{"formula": "CsPdCr2O8", "sg": "P-3", "xc": "ML-r2SCAN shifted to the HSE06 gap", "ordinary index no at 589 nm (E ⊥ c)": 2.80}
{"formula": "BeSSeZn", "sg": "R3m", "xc": "ML-r2SCAN+rVV10 shifted to the HSE06 gap", "ordinary index no at 589 nm (E ⊥ c)": 2.45}
{"formula": "Ag2AlS4Y", "sg": "I-4", "xc": "ML-r2SCAN shifted to the HSE06 gap", "ordinary index no at 589 nm (E ⊥ c)": 2.44}
{"formula": "silver(I) sulfate", "sg": "I-42m", "xc": "ML-r2SCAN shifted to the HSE06 gap", "ordinary index no at 589 nm (E ⊥ c)": 1.78}
{"formula": "Ge2MnPdRu2SnTa3", "sg": "I-42d", "xc": "ML-r2SCAN shifted to the HSE06 gap", "ordinary index no at 589 nm (E ⊥ c)": 5.89}
{"formula": "NaKSeS", "sg": "P63mc", "xc": "ML-r2SCAN shifted to the HSE06 gap", "ordinary index no at 589 nm (E ⊥ c)": 1.92}
{"formula": "NaSe4Th", "sg": "P4/nbm", "xc": "ML-r2SCAN+rVV10 shifted to the HSE06 gap", "ordinary index no at 589 nm (E ⊥ c)": 3.39}
{"formula": "AgAtBr2", "sg": "I-42m", "xc": "ML-r2SCAN+rVV10 shifted to the HSE06 gap", "ordinary index no at 589 nm (E ⊥ c)": 2.47}
{"formula": "H2NaRb", "sg": "I-42d", "xc": "ML-r2SCAN shifted to the HSE06 gap", "ordinary index no at 589 nm (E ⊥ c)": 1.69}
{"formula": "CoIO6Rb", "sg": "P312", "xc": "ML-r2SCAN shifted to the HSE06 gap", "ordinary index no at 589 nm (E ⊥ c)": 2.13}
{"formula": "Br6CaNaNp", "sg": "P-31c", "xc": "ML-r2SCAN+rVV10 shifted to the HSE06 gap", "ordinary index no at 589 nm (E ⊥ c)": 1.79}
{"formula": "I6Mg2Mn", "sg": "P-31m", "xc": "ML-r2SCAN+U+rVV10 shifted to the HSE06 gap", "ordinary index no at 589 nm (E ⊥ c)": 2.16}
{"formula": "NaO12P3V2", "sg": "R-3c", "xc": "ML-r2SCAN+U shifted to the HSE06 gap", "ordinary index no at 589 nm (E ⊥ c)": 1.98}
{"formula": "F2NiO6Se2", "sg": "P-3", "xc": "ML-r2SCAN+U+rVV10 shifted to the HSE06 gap", "ordinary index no at 589 nm (E ⊥ c)": 1.75}
{"formula": "YBiV2O8", "sg": "I-4m2", "xc": "ML-r2SCAN shifted to the HSE06 gap", "ordinary index no at 589 nm (E ⊥ c)": 2.14}
{"formula": "As2Cs3F9", "sg": "P-3m1", "xc": "ML-r2SCAN shifted to the HSE06 gap", "ordinary index no at 589 nm (E ⊥ c)": 1.65}
{"formula": "GdO4Pa", "sg": "R-3m", "xc": "ML-r2SCAN shifted to the HSE06 gap", "ordinary index no at 589 nm (E ⊥ c)": 2.20}
{"formula": "BiI6NaPb", "sg": "P-31c", "xc": "ML-r2SCAN+rVV10 shifted to the HSE06 gap", "ordinary index no at 589 nm (E ⊥ c)": 2.67}
{"formula": "NdTeF", "sg": "P-6m2", "xc": "ML-r2SCAN+rVV10 shifted to the HSE06 gap", "ordinary index no at 589 nm (E ⊥ c)": 3.04}
{"formula": "AgCl4H2Na", "sg": "I4/mcm", "xc": "ML-r2SCAN+rVV10 shifted to the HSE06 gap", "ordinary index no at 589 nm (E ⊥ c)": 1.76}
{"formula": "KTlPtBr6", "sg": "P312", "xc": "ML-r2SCAN shifted to the HSE06 gap", "ordinary index no at 589 nm (E ⊥ c)": 2.36}
{"formula": "Ca4PoSe3", "sg": "R-3m", "xc": "ML-r2SCAN shifted to the HSE06 gap", "ordinary index no at 589 nm (E ⊥ c)": 2.51}
{"formula": "Ca3Ge6N2O12", "sg": "P-3", "xc": "ML-r2SCAN shifted to the HSE06 gap", "ordinary index no at 589 nm (E ⊥ c)": 1.83}
{"formula": "BiCa2SbSe6", "sg": "R-3", "xc": "ML-r2SCAN shifted to the HSE06 gap + SOC", "ordinary index no at 589 nm (E ⊥ c)": 3.57}